compound & space group & case & functional & remark & result \\
\hline
monoclinic Be2InAsTe2 & Cc, No. 9 & - & ML-r2SCAN, without spin-orbit coupling, averaged at 300 K, over all directions & - & mean hole mass 0.39 mₑ \\
In(101) [I4/mmm] on a Ga2O3(100) [C2/m] substrate & - & - & ML-r2SCAN+rVV10 & this method failed a lab check & work of separation 0.46 J/m² \\
hexagonal Ra3Rh(CN)3 & P6_3/m, No. 176 & - & ML-r2SCAN meta-GGA & - & static permittivity 13.4 \\
monoclinic Ba3P2Se8 & P2_1/c, No. 14 & potassium substitutional on barium (K_Ba) & ML-r2SCAN+rVV10 with HSE06 band edges & further charges may be stable & transition level above valence band (+1/0) 0.16 eV \\
orthorhombic Ag2SnSeS2(100) slab & Cmc2_1, No. 36 & from the bulk band edges & ML-HSE06 hybrid DFT & - & ionization energy 5.95 eV \\
Er3Si5 on α-Ga2O3(11-20) & - & - & ML-r2SCAN with HSE06 band edges & this method failed a lab check; 4f levels left out & electron barrier 0.10 eV \\
triclinic Sr10Mg5WMo4O30 & P-1, No. 2 & neutral strontium monovacancy (V_Sr), strontium chemical potential at its upper limit & ML-r2SCAN meta-GGA & - & defect formation energy 9.41 eV \\
PbSe(100) [Fm-3m]/HfSiO4(100) [I4_1/amd] heterojunction & - & - & ML-r2SCAN+rVV10 with HSE06 band edges & - & valence offset (film less substrate) 4.11 eV \\
C2/m TaTe2(20-1) on C2/m Ni3Sn4(100) & - & - & ML-r2SCAN+rVV10 & this method failed a lab check & work of separation 1.23 J/m² \\
monoclinic Y6Sc2Sb3Se(100) slab & C2/m, No. 12 & - & ML-r2SCAN+rVV10 & - & work function 3.32 eV \\
trigonal S(01-13) slab & P3_121, No. 152 & from the bulk band edges & ML-r2SCAN+rVV10 & - & ionization energy 5.70 eV \\
tetragonal Pt5PbBi(001) slab & I4/mmm, No. 139 & - & ML-RPBE & - & adsorption energy of OH by RPBE 0.80 eV \\
tetragonal ScGaO3 & I-4m2, No. 119 & oxygen self-interstitial (O_i) & ML-r2SCAN with HSE06 band edges & further charges may be stable & transition level above valence band (+1/0) 1.04 eV \\
AlTi4N3(0001) [P6_3/mmc]/Sr2TiO4(001) [I4/mmm] & - & - & ML-r2SCAN+rVV10 with HSE06 band edges & this method failed a lab check & electron barrier -0.11 eV \\
GaAsP (P content 12.5%)/Al0.125Ga0.875As0.125Sb0.875 on a (001) GaSb substrate & - & - & ML-HSE06 with spin–orbit coupling & this method failed a lab check & hole barrier from the first layer into the second -0.16 eV \\
rhombohedral K7BaLu2B15O30 & R32, No. 155 & - & ML-r2SCAN meta-GGA & - & mean electron mass 0.63 m_e \\